Predictions of a model fitted to DFT (not simulated directly)

Within ML-r2SCAN+U, FeNbO2F4 (P21) is found to have a compression modulus of 61 GPa.
Within ML-HSE06+SOC, the interface of MgSe1−xTex (x = 0.125) with InxGa1−xAs (x = 0.625), (110) orientation, at the in-plane lattice constant of InP (remark: this method failed a lab check) is found to have a VBM of the first layer relative to the second layer of -1.46 eV.
triclinic Ca5Bi2Te8 (P-1) was studied in ML-HSE06, where its estimated band gap equals 1.60 eV.
melt-quenched amorphous (PbO)0.559(TiO2)0.324(La2O3)0.117 was studied in ML-r2SCAN+rVV10 (remark: a learned potential made the glass), where its density equals 6.88 g/cm^3.
V4As3 in contact with GaAs(001) was studied in ML-r2SCAN with HSE06 band edges (remark: this method failed a lab check), where its Schottky barrier height for electrons equals 0.80 eV.
ZnIn2GeSb4 (I-4) (temperature: 300) was studied in ML-r2SCAN+rVV10, where its average lattice thermal conductivity κL at 300 K without isotope scattering (Boltzmann transport equation, r2SCAN) equals 11.7 W/mK.
orthorhombic AgIn2PN4 (Pmn21) was studied in ML-HSE06, where its optical dielectric constant equals 5.65.
Within ML-r2SCAN, the Ni host with Mn solute at T = 850 K is found to have a Gibbs energy of GB segregation of -0.21 eV.
Within ML-r2SCAN+rVV10, the (110) surface of CoBe3 (Fm-3m) is found to have a surface energy of 2.67 J/m^2.
the single-layer ZrNCl/TiTe2 interface was studied in ML-r2SCAN+rVV10, where its work of separation without relaxation equals 0.22 J/m^2.
Within ML-r2SCAN, hexagonal ordered SrSn0.5Ge1.5 (P-62m) is found to have an E_f of -0.49 eV atom⁻¹.
Zr2NiSn (P21/m) was studied in ML-r2SCAN, where its E_f equals -0.51 eV atom⁻¹.
Ag2Mn3O8 (C2/m) was studied in ML-r2SCAN+U, where its estimated band gap equals 0.00 eV.
Within ML-r2SCAN, orthorhombic La2Mo2O7(100) (Pnma) is found to have an E_vac − E_VBM of 3.87 eV.
the interface of Zn0.9375Cd0.0625S0.375Te0.625 with Hg0.375Mg0.625S0.8125Te0.1875, (001) orientation, at the in-plane lattice constant of InP was studied in ML-HSE06+SOC (remark: this method failed a lab check), where its CBM of the second layer relative to the first layer equals -0.77 eV.
Within ML-r2SCAN, trigonal Al3V2Ge3W2(10-10) (P3) is found to have a surface energy of 1.77 J/m^2.